Estimates for ideal, clean interfaces

According to ML-predicted r2SCAN+rVV10, trigonal Ni2In3 (01-11) grown on orthorhombic TaNi3 (100) has a work per unit area to separate the interface into two free surfaces of 2.98 J m⁻².
At the ML-predicted r2SCAN+rVV10 level, P21/c ZrO2(11-1) on P42/mnm MgH2(101) shows a work per unit area to separate the interface into two free surfaces of 1.33 J m⁻².
According to ML-predicted r2SCAN+rVV10, tetragonal AgLaOS (102) grown on tetragonal BaTiO3 (100) has a work per unit area to separate the interface into two free surfaces of 1.57 J m⁻².
According to ML-predicted r2SCAN+rVV10, rhombohedral Ni3Se2 (01-12) grown on cubic YbHg (110) has a work per unit area to separate the interface into two free surfaces of 1.85 J m⁻².
According to ML-predicted r2SCAN+rVV10, CuZn (110)/Sn-terminated Ti2SnC (0001) (remark: this method has passed no lab check, and failed one on pairs that react) has a reversible work per unit area to separate the interface into two free surfaces of 1.94 J m⁻².
At the ML-predicted r2SCAN+rVV10 level, NiAl(110) on La2O3(0001) (A-type sesquioxide structure) (remark: this method failed a lab check: a work of adhesion's change between two substrates) shows a reversible work per unit area to separate the interface into two free surfaces of 1.07 J m⁻².
At the ML-predicted r2SCAN+rVV10 level, cubic YIr2 (110) grown on tetragonal BaO2 (001) (remark: this method failed a lab check: work of separation) shows a work per unit area to separate the interface into two free surfaces of 3.25 J m⁻².
At the ML-predicted r2SCAN+rVV10 level, P42/mnm IrO2(100) on R-3m AgInO2(01-12) (remark: this method failed a lab check: work of separation) shows a work per unit area to separate the interface into two free surfaces of 2.19 J m⁻².
According to ML-predicted r2SCAN+rVV10, hexagonal ZrTe (10-11) grown on cubic YZn (100) has a work per unit area to separate the interface into two free surfaces of 2.22 J m⁻².
At the ML-predicted r2SCAN+rVV10 level, CuPd(110) on NiSi(011) (MnP structure) (remark: this method has passed no lab check, and failed one on pairs that react) shows a reversible work per unit area to separate the interface into two free surfaces of 3.56 J m⁻².
At the ML-predicted r2SCAN+rVV10 level, trigonal CaI2 (0001) grown on triclinic CaGe2O5 (010) shows a work per unit area to separate the interface into two free surfaces of 0.18 J m⁻².
At the ML-predicted r2SCAN+rVV10 level, cubic Au (110) grown on cubic Y2Ti2O7 (110) (remark: this method failed a lab check: work of separation) shows a work per unit area to separate the interface into two free surfaces of 0.71 J m⁻².
According to ML-predicted r2SCAN+rVV10, Pt (111)/α-cristobalite-type SiO2 (111) (remark: this method failed a lab check: a work of adhesion's change between two substrates) has a reversible work per unit area to separate the interface into two free surfaces of 0.67 J m⁻².
According to ML-predicted r2SCAN+rVV10, P63/mmc Er(0001) on P6/mmm YCu5(10-10) has a work per unit area to separate the interface into two free surfaces of 3.03 J m⁻².
At the ML-predicted r2SCAN+rVV10 level, Pm-3m RuAl(100) on P213 RhSi(100) shows a work per unit area to separate the interface into two free surfaces of 4.73 J m⁻².
At the ML-predicted r2SCAN+rVV10 level, I4/mmm In(101) on Fm-3m LiF(100) (remark: this method failed a lab check: work of separation) shows a work per unit area to separate the interface into two free surfaces of 0.26 J m⁻².
At the ML-predicted r2SCAN+rVV10 level, hexagonal YCu5 (0001) grown on tetragonal BaHCl (001) (remark: this method failed a lab check: work of separation) shows a work per unit area to separate the interface into two free surfaces of 0.66 J m⁻².
According to ML-predicted r2SCAN+rVV10, orthorhombic CaSnO3 (100) grown on tetragonal MgGeP2 (110) has a work per unit area to separate the interface into two free surfaces of 1.51 J m⁻².
According to ML-predicted r2SCAN+rVV10, cubic VTc (111) grown on hexagonal Na3P (0001) (remark: this method failed a lab check: work of separation) has a work per unit area to separate the interface into two free surfaces of 1.4 J m⁻².
According to ML-predicted r2SCAN+rVV10, tetragonal Sn (101) grown on cubic Co2FeGa (111) has a work per unit area to separate the interface into two free surfaces of 3.2 J m⁻².
According to ML-predicted r2SCAN+rVV10, tetragonal Ti5Si4 (100) grown on orthorhombic ZrPtGe (001) has a work per unit area to separate the interface into two free surfaces of 3.96 J m⁻².
According to ML-predicted r2SCAN+rVV10, tetragonal ZnIn2Se4 (001) grown on tetragonal MgGeAs2 (100) has a work per unit area to separate the interface into two free surfaces of 1.62 J m⁻².
At the ML-predicted r2SCAN+rVV10 level, Mg (0001)/NiSi (210) (remark: this method has passed no lab check, and failed one on pairs that react) shows a reversible work per unit area to separate the interface into two free surfaces of 2.2 J m⁻².
At the ML-predicted r2SCAN+rVV10 level, cubic Na (100) grown on cubic LiGa (110) shows a work per unit area to separate the interface into two free surfaces of 0.8 J m⁻².